Predictions of a model fitted to DFT for possibly hypothetical materials (not simulated directly):

sodium nickel cobalt selenide NaNiCo3Se8 [C2/m] | ML-r²SCAN+U | bulk modulus 44.4 GPa
amorphous Si61Sr23Ta16 oxynitride with 34% N | ML-r²SCAN (remark: a learned potential made the glass) | formation energy -2.33 eV/atom
amorphous Si63B37 at 2.021 g/cm³ | ML-r²SCAN+rVV10 (remark: a learned potential made the glass) | Young's modulus 108 GPa
zirconium tritelluride/germanium(100) contact | ML-r²SCAN | interface energy 0.58 J/m²
calcium zirconate [R-3], neutral O-site vacancy (V(O)), O-rich chemical potentials | ML-r²SCAN | formation energy 7.04 eV
Ni-Hf-W glass (25 at.% Hf and 19 at.% W, balance Ni) | ML-r²SCAN (remark: a learned potential made the glass; the modulus is about 15% above a fully relaxed glass's) | Young's modulus 135 GPa
lanthanum yttrium scandium oxide LaYSc2O6 [Pmc21], H interstitial (H(i)) | ML-HSE06 (remark: further charges may be stable) | transition level above valence band (+1/0) 4.09 eV
Sr-Mg-Ag-Rh compound Sr8Mg4Ag3Rh5 [Fmm2] | ML-r²SCAN | plasma frequency 2.66 eV